amorphous Sb75Ca25 oxide; ML-r2SCAN+rVV10 (remark: a learned potential made the glass); formation energy -1.86 eV/atom
interface of In0.625Ga0.375As with Hg0.0625Cd0.3125Mg0.625S, (001) orientation, at the in-plane lattice constant of Zn0.6875Mg0.3125S; ML-HSE06+SOC (remark: this method failed a lab check); valence band step from Hg0.0625Cd0.3125Mg0.625S to In0.625Ga0.375As 2.13 eV
interface of In0.625Ga0.375As0.75P0.25 with Cd0.5625Mg0.4375S0.6875Te0.3125, (001) orientation, at the in-plane lattice constant of InP; ML-HSE06+SOC (remark: this method failed a lab check); conduction band step from In0.625Ga0.375As0.75P0.25 to Cd0.5625Mg0.4375S0.6875Te0.3125 0.49 eV
Ti3PuWMoB2Co4 [#38]; ML-DFT-r2SCAN; estimated band gap 0.00 eV
Zn6Cu [Pma2], (001) surface; ML-DFT-r2SCAN; surface energy 0.81 J/m^2
C12H8Br2N4Ni [#2], O-on-N substitution (O_N), at the chemical potential limit most favorable to the defect; ML-r2SCAN with HSE06 band edges (remark: further charges may be stable); defect formation energy at mid-gap 1.48 eV
Ta2Si/ZnO(000-1) contact; ML-r2SCAN with HSE06 band edges (remark: this method failed a lab check); n-type SBH 0.12 eV
Tl(10-10)–1L HfSe2 interface; ML-r2SCAN+rVV10 with HSE06 band edges (remark: this method failed a lab check); n-type SBH 0.18 eV